compound  symmetry  case  theory  remark  result
Ge0.96875Sn0.03125/Ge on GaAs(001)  -  -  ML-HSE06+SOC  this method failed a lab check  barrier height for electrons going from the first layer to the second layer 0.05 eV
a-SiO2–W3Cu interface  -  -  ML-r²SCAN  a learned potential made the glass; this method failed a lab check  WF_eff 4.10 eV
fcc Co(110)/CaTiO3(001) interface  -  -  ML-r2SCAN+rVV10 with HSE06 band edges  this method failed a lab check  Schottky barrier Φn 0.33 eV
YRbS2  R-3m  point defect Hf_Y  ML-r2SCAN+rVV10 with HSE06 band edges  further charges may be stable  (+/0) thermodynamic transition level above the valence band edge 2.88 eV
Zn2ScSr (001)  P4/mmm  -  ML-r²SCAN  -  surface formation energy 0.75 J/m^2
AuGa2/4H-SiC(000-1)  -  -  ML-r2SCAN with HSE06 band edges  this method failed a lab check  Schottky barrier Φn 2.32 eV
Al2MgCsAs3  P212121  -  ML-r2SCAN and r2SCAN+rVV10  -  static relative permittivity 11.7
non-crystalline 51HfO2-33TiO2-16MgO (mol%)  -  -  ML-r2SCAN+rVV10  a learned potential made the glass  density 6.98 g cm⁻³
CsSbO3  P4mm  -  ML-r²SCAN  -  optical dielectric constant 3.35
Ra4Si4Se9O3  Pmc21  -  ML-r²SCAN  -  K0 29.9 GPa
Ga5Dy3O12  Ia-3d  -  ML-HSE06 with spin-orbit coupling where it matters, over all directions  -  electron effective mass 0.35 m_e
Ta5W4B2  Cmmm  (101) surface  ML-r²SCAN  -  surface formation energy 3.31 J/m^2
BaHg2O2  P-1  -  ML-HSE06  -  estimated bandgap energy 2.43 eV
Sr4BiO6  R-3c  -  ML-r²SCAN  -  K0 86 GPa
MgB7(011)/cubic GaN(110)  -  -  ML-r2SCAN+rVV10 with HSE06 band edges  -  barrier height for holes going from the film to the substrate 1.48 eV
SrMg  P63/mmc  -  ML-r2SCAN+rVV10  -  estimated bandgap energy 0.00 eV
ZrY7Sb2As2N3  Amm2  -  ML-r²SCAN  -  E_f -1.52 eV/atom
WIn6O12  R-3  point defect Au_i  an ML model of the study of a defect (r2SCAN, against HSE06's band edges, with one trapped carrier's self-interaction removed)  further charges may be stable  defect formation energy for a midgap Fermi level, minimized over the allowed atomic chemical potentials 3.15 eV
AgSrSeF (001)  P4/nmm  from the bulk band edges  ML-r²SCAN  -  IP 5.38 eV
a-ZrO2–Hf3Bi interface, interfacial oxygen 4.5 nm⁻²  -  -  ML-r²SCAN  a learned potential made the glass  unrelaxed Wad 3.66 J/m^2
ordered Sn0.25Ge0.75S  Pm  -  ML-r2SCAN and r2SCAN+rVV10  -  static relative permittivity 20.5
Nb3Ti6Y2Ge10Br3  Cm  -  ML-r²SCAN  -  E_f -0.79 eV/atom
Pd3SbTe4  I-42m  neutral point defect V_Te, Te-rich  ML-r2SCAN+rVV10  -  E_f 1.39 eV
MnSrGe2S6  C2/c  -  ML-r2SCAN+rVV10  -  static relative permittivity 12.0